ML-r²SCAN gives the (310) surface of YRu4Sb12 (space group Im-3) a surface energy of 0.99 J/m2.